Estimated by a model fitted to DFT

With ML-predicted r2SCAN+rVV10, we obtain for Ca4Bi2O(001) (I4/mmm)/TmOI(001) (P4/nmm) an ideal work of separation of 0.33 J/m².
With ML-predicted r2SCAN+rVV10, we obtain for Hf5Si3(0001) (P63/mcm)/CoSi2(111) (Fm-3m) an ideal work of separation of 3.81 J/m².
Calculations on B13C2(0001) (R-3m)/SrCl2(111) (Fm-3m) with ML-predicted r2SCAN+rVV10 (remark: this method failed a lab check: work of separation) yield an ideal work of separation of 0.61 J/m².
With ML-predicted r2SCAN+rVV10, we obtain for Lu2Si2O7(110) (C2/m)/RbLaO2(0001) (R-3m) an ideal work of separation of 0.27 J/m².
With ML-predicted r2SCAN+rVV10, we obtain for TiGe2(111) (Fddd)/Pb(100) (Fm-3m) an ideal work of separation of 0.99 J/m².
With ML-predicted r2SCAN+rVV10, we obtain for WN(10-10) (P-6m2)/WS2(0001) (P63/mmc) (remark: this method failed a lab check: work of separation) an ideal work of separation of 0.45 J/m².
Calculations on R-3m PtCoO2(0001) on P6/mmm LaGa2(0001) with ML-predicted r2SCAN+rVV10 yield an ideal work of separation of 5.14 J/m².
With ML-predicted r2SCAN+rVV10, we obtain for NbAs(001) (I41md)/Ag2F(01-11) (P-3m1) an ideal work of separation of 3.18 J/m².
With ML-predicted r2SCAN+rVV10, we obtain for the CuAu(101)/MoB(110) (α-MoB structure) interface (remark: this method has passed no lab check, and failed one on pairs that react) an ideal work of separation of 2.81 J/m².
Calculations on Pt3Ge(101) (I4/mcm)/MgBr2(0001) (P-3m1) with ML-predicted r2SCAN+rVV10 (remark: this method failed a lab check: work of separation) yield an ideal work of separation of 0.36 J/m².
With ML-predicted r2SCAN+rVV10, we obtain for MgTiO3(01-12) (R-3)/Cr2O3(01-12) (R-3c) an ideal work of separation of 3.34 J/m².
With ML-predicted r2SCAN+rVV10, we obtain for CoPt(101) (P4/mmm)/TiB(001) (Pnma) an ideal work of separation of 4.12 J/m².
Calculations on the Cr(110)/Ga2O3(010) (β-gallia structure) interface with ML-predicted r2SCAN+rVV10 (remark: this method failed a lab check: a work of adhesion's change between two substrates) yield an ideal work of separation of 3.1 J/m².
With ML-predicted r2SCAN+rVV10, we obtain for the Ir(001)/Ta-ended TaN(10−12) (tungsten carbide structure) interface (remark: this method has passed no lab check, and failed one on pairs that react) an ideal work of separation of 6.01 J/m².
With ML-predicted r2SCAN+rVV10, we obtain for GaP(110) (F-43m)/Ba3P2O8(0001) (R-3m) an ideal work of separation of 0.33 J/m².
Calculations on Mn2Au(001) (I4/mmm)/Nb3Ge(100) (Pm-3n) with ML-predicted r2SCAN+rVV10 yield an ideal work of separation of 3.59 J/m².